A machine-learned model estimated all of the following values to approximate the stated functional; they are not calculations or measurements. Some random noise has been added.

Within the estimated DFT (r2SCAN) approximation, the segregation energy (minimum dopant energy over interface sites minus its energy within the semiconductor) for N at an interstitial site at the silicon(001) face beneath a layer of titanium nitride (remark: an idealized interface) takes the value -2.64 eV.
Q: What is the estimated DFT (r2SCAN) segregation energy (energy change on moving the dopant from inside the semiconductor to its most stable interface site) for a single Co interstitial sitting between the Mg2La film and the silicon(111) surface (remark: an idealized interface)? A: about -2.51 eV.
For the bulk-to-interface transfer energy (dopant energy at the best interface site minus that in the semiconductor) for the O interstitial in the interfacial region of Ti3Pt5/silicon(110) (remark: an idealized interface), the estimated DFT (r2SCAN) value is -0.4 eV.
We consider substitutional Se in the interfacial region of amorphous Tm0.7Al0.3O0.91N0.39/SiGe3(001) (remark: an idealized interface; a learned potential made the glass), for which the estimated DFT (r2SCAN) segregation energy (energy change on moving the dopant from inside the semiconductor to its most stable interface site) is -2.8 eV.
The segregation energy (minimum dopant energy over interface sites minus its energy within the semiconductor) that estimated DFT (r2SCAN) assigns to one H atom in an interstitial position located at the SiGe(001)/YGe (CrB type) boundary (remark: an idealized interface) is -1.6 eV.
With exchange and correlation described by estimated DFT (r2SCAN), the interfacial dopant segregation energy for a single Hf interstitial at the buried interface of niobium digermanide (CrSi2 type)-covered silicon(110) (remark: an idealized interface) is -3.0 eV.
Result for the molybdenum (bcc)/germanium(110) interface with the Bi_Ge substitutional defect (remark: an idealized interface), estimated DFT (r2SCAN) level, interfacial segregation energy (energy at the preferred interface site, taking the semiconductor interior as zero): -1.8 eV.
Applied to a single Zr interstitial at the interface of gold (fcc) on silicon(110) (remark: an idealized interface), estimated DFT (r2SCAN) gives the interface segregation energy (lowest-energy interface site minus semiconductor bulk site) as about -3.8 eV.
With exchange and correlation described by estimated DFT (r2SCAN), the segregation energy (best interface site versus semiconductor bulk, negative values favour pile-up) for a single Bi atom replacing Si at the interface between Gd3Si5 and SiGe(110) (remark: an idealized interface) is about -2.2 eV.
This section concerns N substituting for Si at the interface of silicon(110) with an overlayer of trivanadium silicide (remark: an idealized interface), whose interfacial segregation energy in estimated DFT (r2SCAN) is -2.31 eV.
Note that the estimated DFT (r2SCAN) segregation energy per dopant atom for one Sc atom in an interstitial position at the plane of contact between amorphous Zr0.9Al0.1O1.95 and silicon(001) (remark: an idealized interface; a learned potential made the glass) is -3.0 eV.
Result for the Gd5Si3 (relaxed from COD 1533596)/germanium(111) interface with an extra W atom between lattice sites (remark: an idealized interface), estimated DFT (r2SCAN) level, interfacial segregation energy (energy at the preferred interface site, taking the semiconductor interior as zero): -5.76 eV.
The estimated DFT (r2SCAN) value of the bulk-to-interface transfer energy (dopant energy at the best interface site minus that in the semiconductor) for an interface between amorphous Al2Ti2O7 and silicon(001) containing a single Co interstitial (remark: an idealized interface; a learned potential made the glass) is about -0.03 eV.
Here the bulk-to-interface transfer energy (dopant energy at the best interface site minus that in the semiconductor) for Cr at an interstitial site at the plane of contact between Au3Cu (relaxed from COD 1510492) and silicon(001) (remark: an idealized interface) is given by estimated DFT (r2SCAN) as -1.0 eV.
As for the Zn_i defect at the boundary between silicon(110) and a film of niobium (remark: an idealized interface), the bulk-to-interface transfer energy (dopant energy at the best interface site minus that in the semiconductor) with estimated DFT (r2SCAN) comes out at about -2.0 eV.
For substitutional Ge on the Si site at the junction of zirconium monosilicide (FeB type) and silicon(110) (remark: an idealized interface), estimated DFT (r2SCAN) gives the segregation energy per atom (most stable interface position minus a position inside the semiconductor) as -0.04 eV.
